Predictions of a model fitted to DFT (not simulated directly)

cubic BaCdO6SrW (Fm-3m)
functional: ML-r²SCAN shifted to the HSE06 gap
refractive index at long wavelengths: 2.08

monoclinic AlBS6Sn2 (P21)
functional: ML-r²SCAN+rVV10
estimated least direct gap with spin-orbit coupling: 1.67 eV

tetragonal Sc5Ni4Ag intermetallic (P4/mmm)
functional: ML-DFT (r2SCAN)
interband ε2 (0.5 eV): 31.7

orthorhombic tin lead selenide SnPbSe5 (P222)
functional: ML-hybrid DFT (HSE06)
birefringence: 0.287

double perovskite NiO6Sr2U
functional: ML-r²SCAN+U
vibrational free energy (298 K): 17 meV/atom

cubic cesium rubidium vanadium chloride Cs2RbVCl6 (Fm-3m)
functional: ML-r²SCAN+U shifted to the HSE06 gap
onset of direct absorption at 1 per μm: 3.79 eV

tetragonal LaRuBi2 intermetallic (P4/nmm), neutral Ru-site vacancy
functional: ML-DFT (r2SCAN)
change of the net moment by a vacancy: -0.001 μB

tetragonal strontium zirconium uranium nitride Sr3Zr5UN9 (I-4)
functional: ML-DFT (r2SCAN)
Young's modulus: 236 GPa

monoclinic AgCr7F49In9Si7 (P21/m)
functional: ML-r²SCAN shifted to the HSE06 gap
onset of direct absorption at 1 per μm: 1.94 eV

Bi4Se5S (R-3m), at 300 K
functional: ML-r²SCAN+rVV10
lattice thermal conductivity (c): 0.62 W/(m K)

orthorhombic Ca3Ni4P16Rh12Sc9 (Immm)
functional: ML-DFT (r2SCAN)
interband ε2 (0.5 eV): 47

P-3m1 Rb2PtC2(10-10) on Fm-3m CeO2(111)
functional: ML-r²SCAN+rVV10
interface dipole: -2.69 eV